Properties predicted by machine learning for known or invented materials (not first-principles results).

Q: What does ML-r2SCAN meta-GGA give for Tc24Ti4Ta2Y3 [C2/m, No. 12]?
A: The worst-axis resistivity scaling figure of merit ρ_0 × λ is 18.6 ×10⁻¹⁶ Ω m².

Q: What does ML-r2SCAN+rVV10 give for Sr3Ba4Bi4 [Immm]?
A: The worst-axis resistivity scaling figure of merit ρ_0 × λ is 303 ×10⁻¹⁶ Ω m².

Task: estimate the ML-r2SCAN meta-GGA result for InGaMn4C2 [P-6m2, No. 187].
Answer: worst-axis resistivity scaling figure of merit ρ_0 × λ 66 ×10⁻¹⁶ Ω m²

Q: What does ML-r2SCAN meta-GGA give for Ag5NiZr [P4/mmm, No. 123]?
A: The worst-axis resistivity scaling figure of merit ρ_0 × λ is 20.7 ×10⁻¹⁶ Ω m².